These calculated values have been blurred a little, so none is exact.

Checked the approximate r²SCAN+rVV10 with HSE06 band edges conduction band lineup (MoSe<sub>2</sub> measured from Ba<sub>3</sub>P<sub>2</sub>O<sub>8</sub>) for the MoSe<sub>2</sub> (0001)/Ba<sub>3</sub>P<sub>2</sub>O<sub>8</sub> (0001) heterojunction and got -4.21 eV.
Note that the approximate r²SCAN+rVV10 with HSE06 band edges conduction band lineup (MgSc<sub>2</sub>S<sub>4</sub> measured from CdS) for the MgSc<sub>2</sub>S<sub>4</sub> (110)/cubic CdS (110) heterojunction is 1.37 eV.
Applied to the PdS<sub>2</sub> (001)/Ca<sub>2</sub>SnO<sub>4</sub> (010) heterojunction, approximate r²SCAN+rVV10 with HSE06 band edges gives the conduction band lineup (PdS<sub>2</sub> measured from Ca<sub>2</sub>SnO<sub>4</sub>) as about -0.7 eV.
With exchange and correlation described by approximate r²SCAN+rVV10 with HSE06 band edges, the conduction band lineup (Y<sub>2</sub>GeO<sub>5</sub> measured from Si) for C2/c Y2GeO5(20-1) on Fd-3m Si(110) is 1.06 eV.
What does approximate r²SCAN+rVV10 with HSE06 band edges give for the conduction band lineup (CuInSe<sub>2</sub> measured from ScAlN<sub>2</sub>) of I-42d CuInSe2(110) on Pmc21 ScAlN2(110) [wurtzite (10-10)]? about -2.02 eV.
For the ferroelectric orthorhombic HfO<sub>2</sub> (100)/CaSO<sub>4</sub> (010) heterojunction, we find the approximate r²SCAN+rVV10 with HSE06 band edges conduction band lineup (HfO<sub>2</sub> measured from CaSO<sub>4</sub>) to be about -1.61 eV.
According to approximate r²SCAN+rVV10 with HSE06 band edges, the conduction band lineup (LaNbO<sub>4</sub> measured from Ta<sub>3</sub>N<sub>5</sub>) for the LaNbO<sub>4</sub> (010)/Ta<sub>3</sub>N<sub>5</sub> (110) heterojunction equals 0.38 eV.
Turning to F-43m InP(110) on P-4m2 AlInAs2(100) [zincblende (110)], the approximate r²SCAN+rVV10 with HSE06 band edges conduction band lineup (InP measured from AlInAs<sub>2</sub>) amounts to about -0.1 eV.
For F-43m AlSb(110) on P42/mnm TiO2(110), approximate r²SCAN+rVV10 with HSE06 band edges gives the conduction band lineup (AlSb measured from TiO<sub>2</sub>) as about 1.18 eV.
If you need the conduction band lineup (LaVO<sub>4</sub> measured from MgGeO<sub>3</sub>) for P21/c LaVO4(011) on C2/c MgGeO3(110), approximate r²SCAN+rVV10 with HSE06 band edges gives about -0.67 eV.
